{"compound": "Mg5Ag2Ga5", "space_group": "C2/m, no. 12", "method": "ML-DFT (r2SCAN)", "ωp [eV]": 6.2}
{"compound": "InTe2O", "space_group": "P21/m, no. 11", "method": "ML-r2SCAN+rVV10", "remark": "without LO-TO splitting", "highest Γ-point phonon frequency [cm-1]": 504}
{"compound": "BaSrAlTaO6", "space_group": "F-43m, no. 216", "method": "ML-r2SCAN, quasi-harmonic to first order", "average linear CTE at 300 K (r2SCAN) [10⁻⁶/K]": 8}
{"compound": "Nb2MoTe4", "space_group": "P61, no. 169", "method": "ML-r2SCAN+rVV10", "estimated band gap [eV]": 0.0}
{"compound": "Ta4N5", "space_group": "I4/m, no. 87", "system": "point defect V_N (q = 0), N-rich conditions", "method": "ML-DFT (r2SCAN)", "formation energy E_f [eV]": 2.8}
{"compound": "TiO(SeO4)", "space_group": "P212121, no. 19", "system": "(011) facet", "method": "ML-DFT (r2SCAN)", "ionisation energy [eV]": 8.7}
{"compound": "NbSe2 contact to ML PtS2", "method": "ML-r2SCAN+rVV10 with HSE06 band edges", "remark": "this method failed a lab check", "n-SBH [eV]": 1.4}
{"compound": "MnSe2O6", "space_group": "P-31m", "system": "(10-10) surface", "method": "ML-DFT (r2SCAN)", "ionisation energy [eV]": 6.6}